# Learned estimates of DFT results for real and hypothetical materials

Calculations on the Ir(001)–4H-type SiC(10$\bar{1}$0) interface with ML-r²SCAN+rVV10 with HSE06 band edges yield an electron barrier of 1.9 eV.

Calculations on the Fe(110)–LiF(110) interface with ML-r²SCAN+rVV10 with HSE06 band edges yield an electron barrier of 5.5 eV.

Calculations on the Pd(111)–SnO$_{2}$(110) interface with ML-r²SCAN+rVV10 with HSE06 band edges yield an electron barrier of 0.2 eV.

Calculations on the CuAu(101)–Y$_{2}$Si$_{2}$O$_{7}$(110) interface with ML-r²SCAN+rVV10 with HSE06 band edges yield an electron barrier of 2.9 eV.

Calculations on Be(0001) on MgO(001) (rock salt structure) with ML-r²SCAN+rVV10 with HSE06 band edges yield an electron barrier of 5.0 eV.

Calculations on the Al(001)–SrO-terminated SrTiO$_{3}$(001) interface with ML-r²SCAN+rVV10 with HSE06 band edges yield an electron barrier of 0.1 eV.

Calculations on the CuZn(110)–CaSnO$_{3}$(001) interface with ML-r²SCAN+rVV10 with HSE06 band edges yield an electron barrier of 0.7 eV.

Calculations on the Nb(110)–V$_{2}$O$_{5}$(001) interface with ML-r²SCAN+rVV10 with HSE06 band edges yield an electron barrier of 0.3 eV.

Calculations on CuZn(110) on SnO(001) (litharge structure) with ML-r²SCAN+rVV10 with HSE06 band edges yield an electron barrier of -0.3 eV.

Calculations on the Cr(110)–CeO$_{2}$(110) interface with ML-r²SCAN+rVV10 with HSE06 band edges yield an electron barrier of 0.5 eV.

Calculations on the Ir(001)–YVO$_{4}$(100) interface with ML-r²SCAN+rVV10 with HSE06 band edges yield an electron barrier of 0.8 eV.

With ML-r²SCAN+rVV10 with HSE06 band edges, we obtain for the Fe(110)–LaAlO$_{3}$(10$\bar{1}$0) interface an electron barrier of 1.7 eV.

With ML-r²SCAN+rVV10 with HSE06 band edges, we obtain for the V(110)–YTaO$_{4}$($\bar{1}$11) interface an electron barrier of 1.4 eV.

Calculations on the V(110)–Sr-terminated SrZrO$_{3}$(101) interface with ML-r²SCAN+rVV10 with HSE06 band edges yield an electron barrier of 0.8 eV.

Calculations on Zn(0001) on CaTiO3(100) (orthorhombic perovskite structure) with ML-r²SCAN+rVV10 with HSE06 band edges yield an electron barrier of 0.2 eV.

With ML-r²SCAN+rVV10 with HSE06 band edges, we obtain for the CuZn(110)–rutile-type TiO$_{2}$(100) interface an electron barrier of 0.3 eV.

Calculations on Au(001) on CaMoO4(112) (scheelite structure) with ML-r²SCAN+rVV10 with HSE06 band edges yield an electron barrier of 1.3 eV.

Calculations on Al3Sc(111) on KCl(001) (rock salt structure) with ML-r²SCAN+rVV10 with HSE06 band edges yield an electron barrier of 2.6 eV.

With ML-r²SCAN+rVV10 with HSE06 band edges, we obtain for Rh(111) on CaTiO3(001) (orthorhombic perovskite structure) an electron barrier of 0.5 eV.

With ML-r²SCAN+rVV10 with HSE06 band edges, we obtain for the Sc(0001)–NaTaO$_{3}$(120) interface an electron barrier of -0.1 eV.

Calculations on the Pd(111)–tetragonal zirconia-type HfO$_{2}$(101) interface with ML-r²SCAN+rVV10 with HSE06 band edges yield an electron barrier of 3.0 eV.

With ML-r²SCAN+rVV10 with HSE06 band edges, we obtain for the Mo(110)–Pb-terminated PbTiO$_{3}$(100) interface an electron barrier of 0.7 eV.

With ML-r²SCAN+rVV10 with HSE06 band edges, we obtain for the In(101)–KBr(110) interface an electron barrier of 2.2 eV.

With ML-r²SCAN+rVV10 with HSE06 band edges, we obtain for the CoAl(110)–MgF$_{2}$(100) interface an electron barrier of 2.8 eV.

Calculations on the W(110)–β-gallia-type Ga$_{2}$O$_{3}$(100) interface with ML-r²SCAN+rVV10 with HSE06 band edges yield an electron barrier of 0.3 eV.

Calculations on the Y(0001)–Ti-terminated CaTiO$_{3}$(010) interface with ML-r²SCAN+rVV10 with HSE06 band edges yield an electron barrier of 0.1 eV.

Calculations on the Mo(110)–Sr-terminated SrHfO$_{3}$(101) interface with ML-r²SCAN+rVV10 with HSE06 band edges yield an electron barrier of 1.8 eV.

Calculations on Pt(001) on BaO(110) (rock salt structure) with ML-r²SCAN+rVV10 with HSE06 band edges yield an electron barrier of 1.3 eV.

Calculations on the Ni(001)–TeO$_{2}$(100) interface with ML-r²SCAN+rVV10 with HSE06 band edges yield an electron barrier of 2.1 eV.

With ML-r²SCAN+rVV10 with HSE06 band edges, we obtain for Co(0001) on In2O3(0001) (corundum structure) an electron barrier of -0.3 eV.

Calculations on Al(111) on LaScO3(100) (orthorhombic perovskite structure) with ML-r²SCAN+rVV10 with HSE06 band edges yield an electron barrier of 1.7 eV.